All values below are estimates from a machine-learned model of what the named method would give, not calculations or measurements. Some random noise has been added.

The interstitial trapping energy (energy before capture minus energy after, neutral charge states throughout) that estimated HSE06 hybrid DFT assigns to the defect in diamond cubic silicon made by adding one Nb atom in an interstitial position to a vacancy decorated with four As on adjacent substitutional sites is 1.1 eV.
[estimated r2SCAN meta-GGA] The interface segregation energy (referenced to the dopant inside the semiconductor, negative if the best interface site attracts it) for P substituting for Ge at the boundary between Ge(111) and a film of TaGe2 (remark: an idealized interface) is -1.40 eV.
Our estimated r2SCAN meta-GGA estimate of the segregation energy (negative when the best interface site is more stable than a site inside the semiconductor) for an extra Mo atom between lattice sites at the junction of Y3Si5 and Ge(111) (remark: an idealized interface) is -2.5 eV.
With exchange and correlation described by estimated r2SCAN meta-GGA, the separation energy per unit area (after relaxation, impurity kept on the side that minimizes the energy) for AgMg(110) deposited over S impurities at 6.7e14 cm⁻² on Mg-ended MgB2(0001) (remark: not checked against measurements) is 1.1 J/m2.
For the dopant-decorated vacancy As3PV in diamond-cubic Ge (Fd-3m), we find the estimated HSE06 hybrid DFT total complex binding energy (summed formation energies of the neutral constituents minus that of the neutral cluster) to be 6.2 eV.
Our estimated HSE06 hybrid DFT estimate of the interstitial binding energy (relative to the existing neutral cluster and a distant neutral interstitial, positive if bound) for interstitial Zr attached to the Te2V cluster in α-Ge is 1.9 eV.
We consider one Sb atom in place of a host Mo atom adjacent to an added Cr atom on top of the layer in single-layer MoS2, for which the estimated HSE06 hybrid DFT pairing energy (isolated neutral defects minus neutral pair, positive if bound) is 3.1 eV.
Estimated HSE06 hybrid DFT predicts the binding energy Eb for neutral pair from neutral constituents (> 0 is attractive) for the H-Co pair (H_O–Co_La) in hexagonal lanthanum oxide to be 0.8 eV.
The estimated r²SCAN+rVV10 prediction for the work of adhesion (energy per area to part the interface into relaxed surfaces, leaving the impurity where the energy is lower) of the Pd(111)-on-MoO2(-101) interface carrying C at a coverage of 0.85 ML (remark: this method has passed no lab check, and failed one on pairs that react) is 0.9 J/m2.
Result for the TiAl(101)/tetragonal zirconia-type HfO2(101) boundary decorated with F at a coverage of 0.36 ML (remark: this method failed a lab check: a work of adhesion's change between two substrates), estimated r²SCAN+rVV10 level, relaxed adhesion energy (work per area to split the interface, minimized over which surface keeps the impurity): about 1.38 J/m2.
Within estimated r2SCAN meta-GGA, the work of separation (relaxed, with the impurity staying on whichever surface gives the lower energy) for the interface between NiAl(110) and HfN(001) containing Cl at a coverage of 1/2 ML (remark: not checked against measurements) comes to 0.0 J/m2.
If you need the interfacial segregation energy (energy at the preferred interface site, taking the semiconductor interior as zero) for Se substituting for Si sitting between the ZrSi2 film and the SiGe(001) surface (remark: an idealized interface), estimated r2SCAN meta-GGA gives -2.3 eV.
For an overlayer of Na(110) on TaB(111) with 4.1 atoms/nm² of F at the buried interface (remark: this method has passed no lab check, and failed one on pairs that react), the relaxed separation work (lower of the values for leaving the impurity on the film or on the substrate) expected from estimated r²SCAN+rVV10 is 1.4 J/m2.
The table lists the estimated HSE06 hybrid DFT sequential binding energy (energy with which the preformed neutral cluster holds one further neutral interstitial) for diamond cubic Si (Fd-3m) containing one Zn atom in an interstitial position attached to a vacancy with two Sb on neighbouring lattice sites as about 4.5 eV.
In the estimated r2SCAN meta-GGA description of Pd at an interstitial site in the interfacial region of LaNi3 (relaxed from COD 1539220)/Si(111) (remark: an idealized interface), the best-site segregation energy (interface minus semiconductor interior) is -1.58 eV.
Modelling the (As(S) + Ni(i)) complex in 2H-WS2 (P6_3/mmc) with estimated HSE06 hybrid DFT, one finds that the binding energy (positive if they attract) (between neutral defects) is 1.37 eV.
